Estimates, from a fitted model

For each compound: ML-estimated energy of formation [eV/atom]; ML-estimated volume per atom [Å³]; ML-estimated thermal conductivity λ [W/(m K)]; ML-estimated volume modulus [GPa]; ML-estimated Debye temperature θ_D [K]
In2 Nb1: -0.11, 21.1, 14.0, 96, 269
P1 Pd2: -0.52, 14.28, 15.1, 151, 199
cubic Ca4Pd0.9006Pt0.0474Sc [F-43m]: -0.33, 32.9, 3.22, 32.8, 228
PrZr3FeN6: -1.52, 12.48, 3.82, 187, 509
Cl2 P1: -0.69, 27.5, 2.56, 9.2, 176
Ca2 Hf1 Rh3: -0.65, 18.75, 31.9, 120, 277
SrTm2ZnO5: -3.31, 12.90, 2.08, 139, 408
O7 Ru1 Y3: -3.09, 12.65, 2.25, 145, 493
hexagonal Ca1 Pb2 [P63/mmc]: -0.44, 29.9, 19.3, 36.9, 144
C21H12Nb3Si: 0.08, 11.71, 4.04, 17.5, 292
Cu1 Sb3: 0.00, 27.7, 3.56, 54, 219
Mn0.95Ge0.05S1.33: -0.85, 18.96, 2.20, 58, 321
LiAl2CdHSe5: -0.92, 23.1, 1.39, 38.7, 234
Fe3 In8 S14: -0.68, 22.2, 2.09, 59, 259
F9 Pb1 Sr1 Y1: -3.34, 14.23, 1.04, 54, 284
Cs8Al2S2C7F17: -2.31, 20.3, 0.80, 19.5, 191
Se0.9O0.1: -0.07, 26.6, 0.95, 14.7, 151
In6Sb6S17: -0.50, 23.5, 0.95, 35.3, 217
BaRb6Te6O19: -1.64, 16.30, 1.40, 76, 324
SiBNb: -0.70, 12.00, 33.2, 220, 678
Br6 Cd1 Cs4: -1.86, 40.3, 0.391, 12.2, 114
cubic Cu1 Ir1 Ni2 [Pm-3m]: 0.01, 12.03, 67, 212, 362
S3 Y1: -1.63, 21.3, 4.08, 54, 296
Ce1 Ge1 O4: -2.84, 12.67, 8.0, 171, 438